Approximate values: calculated results with some random noise added.

Next is a defect pair of Al replacing Ga and N replacing O in beta-Ga₂O₃ (remark: Al_Ga–N_O(+3) has rearranged away from the named sites), where approximate HSE puts the metastable transition level ε(+3/+2) measured from the VBM at 2.10 eV.
The approximate r²SCAN with HSE06 band edges result for the barrier height ΦBp of Ni₃Ge on top of Ge(111) is -0.04 eV.
The short answer is that the approximate HSE pair binding energy for B_Si (q = -1) + Hᵢ (q = +1) → (B_Si-Hᵢ) (q = 0) (energy released on pairing) for a defect pair of B replacing Si and a H interstitial defect in 4H-SiC is 2.1 eV.
Approximate r²SCAN | interfacial Mn occupying Ga or In lattice sites in the In₀.₂₅Ga₀.₇₅N/GaN(0001) heterostructure (areal density 2.85 × 10¹⁴ cm⁻²) (remark: a nearly equal site gives another shift) | E(In site, 2nd In₀.₂₅Ga₀.₇₅N atomic layer) − E(main interface site) | 0.05 eV
Turning to Fm-3m ZrO2(111) on P63/mmc MoTe2(0001), the approximate r²SCAN+rVV10 work of interfacial separation amounts to about 0.04 J/m2.
For reference, the approximate r²SCAN+rVV10 with HSE06 band edges VBO (WS₂ − Ca(OH)₂) for monolayer Ca(OH)₂ stacked on monolayer WS₂ (remark: this method failed a lab check: barrier for holes) is about 0.12 eV.
For Li on Ga's site next to interstitial F in wurtzite GaN (P63mc) (remark: Li_Ga–F_i(+1) can rearrange into a lower defect; Li_Ga–F_i(0) can rearrange into a lower defect; Li_Ga–F_i can rearrange into a lower defect), the approximate HSE transition level ε(+1/0) measured down from the CBM is 2.6 eV.
Modelling Ga on Al's site next to Mg on Al's site in theta-Al2O3 (C2/m) with approximate PBE0, one finds that the transition level ε(+1/0) measured from the VBM is about 0.66 eV.
If you need the change in electron Schottky barrier height for the a-Ti₀.₅₀(Si,Ge)0.50/Si₀.₅Ge₀.₅ interface (wide sample 9) with one Si atom on the amorphous side (site 15, surrounded by 5 Ti and 2 Ge) replaced by Se, approximate r²SCAN (VASP, relaxed) gives 0.0 eV.
[approximate r²SCAN] The upper limit of the migration energy for three-dimensional diffusion for F migration by the vacancy mechanism in Al2O3 (C2/m, θ-phase, on O's site, paired with a vacancy of O, charge +3) (remark: The guest and the vacancy have formal charges of one sign, so they may repel, and be kept together only by the definition) is about 3.6 eV.
The value we adopt for the approximate r²SCAN+rVV10 with HSE06 band edges VBO (Pb₂ZrTiO₆ − Si₃Ge) of tetragonal Pb₂ZrTiO₆(100) [perovskite (110)] on tetragonal Si₃Ge(210) [diamond structure (310)] is about -3.19 eV.
The approximate PBE0 result for the transition level ε(-1/-2) measured from the VBM of Mg on Al's site next to Zn on Al's site in wurtzite AlN (P63mc) is about 2.40 eV.
For Alᵢ diffusion in anatase TiO₂ (I4₁/amd, q = +3), approximate HSE gives the 3D migration barrier as about 1.19 eV.
